# Surrogate-model predictions for materials that may not exist

Task: estimate the ML-r2SCAN meta-GGA result for the (001) facet of Ga2MnZr8 (Immm, #71).
Answer: work function Φ 3.62 eV

Q: What does ML-r2SCAN meta-GGA give for the (1-10) facet of ordered Ba1.5Sr0.5SnAs3Rh12 (P-1, #2)?
A: The adsorption energy E_ads of O at the r2SCAN level is -0.34 eV.

Q: What does ML-DFT (PBEsol) give for the (101) facet of FeRe (P4/nmm, #129)?
A: The specific surface energy is 3.40 J m⁻².

Q: What does ML-r²SCAN+rVV10 with HSE06 band edges give for rhodium ditelluride/single-layer lead iodide (remark: this method failed a lab check)?
A: The barrier height ΦBn is 0.78 eV.

Q: What does ML-r²SCAN on a learned potential's paths give for O migration by the vacancy mechanism in Y4MgRh3O12 (P-1) (path: the easiest)?
A: The migration barrier Em is 1.06 eV.

Task: estimate the ML-r²SCAN with HSE06 band edges result for the interface between AuPb3 and zinc oxide (000-1) (remark: this method failed a lab check).
Answer: barrier height ΦBn 0.65 eV

Task: estimate the ML-r²SCAN+rVV10 result for Ag6Cs8P2S17V2 (P1, #1).
Answer: mh 4.4 m_e

Q: What does ML-HSE06 hybrid DFT give for a substitutional niobium impurity at the tungsten site in S2W (R3m, #160) (remark: further charges may be stable)?
A: The (0/-) level relative to the valence band maximum is 0.08 eV.

Q: What does ML-r²SCAN+rVV10 with HSE06 band edges give for Cd(0001) on GeO2(100) (rutile structure)?
A: The barrier height ΦBn is -0.32 eV.

Q: What does ML-r²SCAN+rVV10 give for H14AuC14N8Cl (P2, #3)?
A: The mh is 6.2 m_e.

Task: estimate the ML-r2SCAN meta-GGA result for Sc3Ti on zirconia, with 4.5 O/nm² at the interface (remark: a learned potential made the glass).
Answer: unrelaxed work of adhesion 4.54 J m⁻²

Q: What does ML-r2SCAN meta-GGA give for BiNi4Si3 (Pmma, #51)?
A: The plasma energy is 4.69 eV.